# Approximate values from a learned model for materials that may not exist

Within ML-r2SCAN+rVV10, a (001) slab of Ge5N4Sr7 (space group No. 11) is found to have a work function of 2.88 eV.

Within ML-r2SCAN+rVV10, amorphous Zn47In22Te31 (remark: a learned potential made the glass) is found to have a Young's modulus of 42.8 GPa.